Values estimated by a neural network for real and hypothetical materials (not first-principles results)

Crystal  Space group  Functional  Remark  Highest-frequency Γ mode without LO–TO splitting [cm⁻¹]
triclinic CuMnCr₂O₆  No. 1  ML-r2SCAN+U  without LO-TO splitting  658